These calculated values have been blurred a little, so none is exact

Calculations on one C atom in place of a host N atom as a nearest neighbour of the H_i defect in β-Si3N4 with approximate HSE06 yield an energy of the 0/-2 transition below the conduction band bottom of 0.86 eV.
With approximate HSE06, we obtain for the 1NN complex of one Y atom in place of a host Zr atom with Ga substituting for Hf in HfZrO4 in Pc (an ordered alloy) (remark: the host may rearrange around Ga_Hf–Y_Zr(+1)) a transition level below conduction band (+1/0) of 5.01 eV.
With approximate HSE06, we obtain for N substituting for C next to substitutional Cl on the C site in 4H-SiC in P63mc (remark: Cl_C–N_C(+4) may not be converged) a transition level below conduction band (+4/+3) of 1.98 eV.
With approximate HSE06, we obtain for the F_O-V_O pair in hexagonal La2O3 in P-3m1 a ε(+3/+2) measured down from the conduction band edge of 1.05 eV.